Within ML-DD-RSH-CAM, a lithium interstitial (Li_i) in LiBSe2 in Pna2_1 (remark: further charges may be stable) is found to have a (0/+1) charge transition level above the VBM of 3.49 eV.

A neutral missing copper atom (v_Cu) in Cu4NiSi2Te7 in P1 (Cu-rich conditions) was studied in ML-DFT (r2SCAN), where its formation enthalpy equals 0.18 eV.

amorphous Ag89Al11 oxide was studied in ML-r²SCAN+rVV10 (remark: a learned potential made the glass), where its density equals 7.27 g/cm3.

The (131) surface of V2B3 in Cmcm was studied in an ML model of the study of adsorption in HSE06+D4 (starting from r²SCAN's structures), where its F adsorption energy (HSE06+D4) equals -1.46 eV.